1. BiCr2O6 in Pnnm: ML-r²SCAN+U max. phononic bandgap width 11 cm-1
2. orthorhombic BaCu2Se2: ML-r²SCAN+rVV10 max. phononic bandgap width 4 cm-1
3. As2MoCr6 in C2: ML-r²SCAN+U max. phononic bandgap width 0 cm-1
4. TeS5 in C2: ML-r²SCAN+rVV10 max. phononic bandgap width 80 cm-1
5. Sc5Nb2O12 in C2/m: ML-r²SCAN max. phononic bandgap width 1 cm-1
6. ZnPb2 in I4/mcm: ML-r²SCAN max. phononic bandgap width 10 cm-1
7. Ba2Ca2As2O in I4/mmm: ML-r²SCAN+rVV10 max. phononic bandgap width 8 cm-1
8. Pt2O(CBr2) in R-3m: ML-r²SCAN max. phononic bandgap width 597 cm-1
9. Rb8Y3ZrSn8 in P63mc: ML-r²SCAN+rVV10 max. phononic bandgap width 22 cm-1
10. Mg2TaN3 in C2/c: ML-r²SCAN max. phononic bandgap width 6 cm-1
11. NaAuF4 in C2/c: ML-r²SCAN max. phononic bandgap width 168 cm-1
12. CsRbAl6O4N4 in C222: ML-r²SCAN max. phononic bandgap width 26 cm-1
13. K2MnTe2 in Ibam: ML-r²SCAN+rVV10 max. phononic bandgap width 14 cm-1
14. C11H18N2O3S2 in P-1: ML-r²SCAN+rVV10 max. phononic bandgap width 1213 cm-1
15. NaMnO4 in Pnma: ML-r²SCAN max. phononic bandgap width 478 cm-1
16. CoRuF6 in R-3: ML-r²SCAN max. phononic bandgap width 63 cm-1
17. TlErS2 in R-3m: ML-r²SCAN+rVV10 max. phononic bandgap width 27 cm-1
18. RbCaAm2Nb2RuO12 in P1: ML-r²SCAN max. phononic bandgap width 37 cm-1
19. Zn2TaN3 in Cmc21: ML-r²SCAN max. phononic bandgap width 118 cm-1
20. ScP2S7 in C2: ML-r²SCAN+rVV10 max. phononic bandgap width 73 cm-1
21. SiSnS3 in R-3: ML-r²SCAN+rVV10 max. phononic bandgap width 75 cm-1
22. RbMgF3 in Pm-3m: ML-r²SCAN max. phononic bandgap width 7 cm-1
23. MnRu2 in P63/mmc: ML-r²SCAN max. phononic bandgap width 0 cm-1
24. CsMnO4 in Pnma: ML-r²SCAN max. phononic bandgap width 512 cm-1